P-3m1 CaMg2Sb2(0001) on C2/c Y2MoO6(010) by ML-r2SCAN+rVV10 (remark: this method failed a lab check) => work of separation 1.0 J/m²
cubic SrTl(110) grown on cubic Ca3SnO(100) by ML-r2SCAN+rVV10 (remark: this method failed a lab check) => work of separation 1.0 J/m²